Machine-learning estimates for possibly hypothetical materials (not first-principles results).

an ML model of a dielectric-dependent hybrid + SOC run on KNbO3/AgNbO3 (substrate: PrScO3(001)) (remark: this method failed a lab check) finished: valence-band offset (KNbO3 minus AgNbO3) = -0.58 eV
an ML model of a dielectric-dependent hybrid + SOC run on KTaxSb1−xO3 (x = 0.25)/NaSbO3 (substrate: NdGaO3(001)) (remark: this method failed a lab check) finished: valence-band offset (KTa0.25Sb0.75O3 minus NaSbO3) = 0.24 eV
an ML model of a dielectric-dependent hybrid + SOC run on Ba0.5Sr0.5Sn0.25Ge0.75O3/BiScO3 on Ba0.5Pb0.5TiO3(001) (remark: this method failed a lab check) finished: valence-band offset (Ba0.5Sr0.5Sn0.25Ge0.75O3 minus BiScO3) = -0.95 eV
an ML model of a dielectric-dependent hybrid + SOC run on KxAg1−xSbO3 (x = 0.5)/NaSbO3 (substrate: BiAl0.25Sc0.75O3(001)) (remark: this method failed a lab check) finished: valence-band offset (K0.5Ag0.5SbO3 minus NaSbO3) = 1.21 eV
an ML model of a dielectric-dependent hybrid + SOC run on PbTiO3/BaTiO3 (substrate: CaSnO3(001)) (remark: this method failed a lab check) finished: valence-band offset (PbTiO3 minus BaTiO3) = 0.95 eV
an ML model of a dielectric-dependent hybrid + SOC run on β-(AlxGa1−x)2O3 (x = 0.625)/β-(AlxGa1−x)2O3 (x = 0.75) (substrate: β-AlIn0.25Ga0.75O3(001)) (remark: this method failed a lab check) finished: valence-band offset (β-Al1.25Ga0.75O3 minus β-Al1.5Ga0.5O3) = 0.09 eV
an ML model of a dielectric-dependent hybrid + SOC run on LaScO3/BaxCa1−xSnO3 (x = 0.5) (substrate: GdScO3(001)) (remark: this method failed a lab check) finished: valence-band offset (LaScO3 minus Ba0.5Ca0.5SnO3) = 0.86 eV
an ML model of a dielectric-dependent hybrid + SOC run on NaSbO3/CaSnO3 (substrate: SrZrO3(001)) (remark: this method failed a lab check) finished: valence-band offset (NaSbO3 minus CaSnO3) = 0.28 eV
an ML model of a dielectric-dependent hybrid + SOC run on BaTixGe1−xO3 (x = 0.75)/PbTixGe1−xO3 (x = 0.25) (substrate: NdGaO3(001)) (remark: this method failed a lab check) finished: valence-band offset (BaTi0.75Ge0.25O3 minus PbTi0.25Ge0.75O3) = -0.88 eV
an ML model of a dielectric-dependent hybrid + SOC run on β-AlInxGa1−xO3 (x = 0.25)/β-(AlxGa1−x)2O3 (x = 0.75) (substrate: β-AlIn0.25Ga0.75O3(001)) (remark: this method failed a lab check) finished: valence-band offset (β-AlIn0.25Ga0.75O3 minus β-Al1.5Ga0.5O3) = 0.17 eV
an ML model of a dielectric-dependent hybrid + SOC run on BaHf0.25Ti0.75O3/SrHfO3 on K0.5Ag0.5TaO3(001) (remark: this method failed a lab check) finished: valence-band offset (BaHf0.25Ti0.75O3 minus SrHfO3) = 0.53 eV
an ML model of a dielectric-dependent hybrid + SOC run on β-AlxIn1−xGaO3 (x = 0.5)/β-AlxIn1−xGaO3 (x = 0.75) (substrate: β-Ga2O3(010)) (remark: this method failed a lab check) finished: valence-band offset (β-Al0.5In0.5GaO3 minus β-Al0.75In0.25GaO3) = 0.20 eV
an ML model of a dielectric-dependent hybrid + SOC run on KTaxSb1−xO3 (x = 0.5)/YxBi1−xScO3 (x = 0.5) (substrate: GdScO3(001)) (remark: this method failed a lab check) finished: valence-band offset (KTa0.5Sb0.5O3 minus Y0.5Bi0.5ScO3) = -1.39 eV
an ML model of a dielectric-dependent hybrid + SOC run on SrHfO3/KTaO3 (substrate: BiSc0.25Lu0.75O3(001)) (remark: this method failed a lab check) finished: valence-band offset (SrHfO3 minus KTaO3) = -0.42 eV
an ML model of a dielectric-dependent hybrid + SOC run on β-Al0.75In0.5Ga0.75O3/β-(AlxGa1−x)2O3 (x = 0.125) (substrate: β-Al1.5In0.5O3(−201)) (remark: this method failed a lab check) finished: valence-band offset (β-Al0.75In0.5Ga0.75O3 minus β-Al0.25Ga1.75O3) = 0.30 eV
an ML model of a dielectric-dependent hybrid + SOC run on CaHfO3/BaxCa1−xTiO3 (x = 0.5) (substrate: CaSn0.25Ti0.75O3(001)) (remark: this method failed a lab check) finished: valence-band offset (CaHfO3 minus Ba0.5Ca0.5TiO3) = -0.58 eV